Surrogate-model predictions

When face-centered cubic Al (111) covered by tetragonal CoSn<sub>2</sub> (101) is calculated with ML-estimated r2SCAN+rVV10, the ideal work of separation (W<sub>sep</sub>) is 1.49 J/m^2.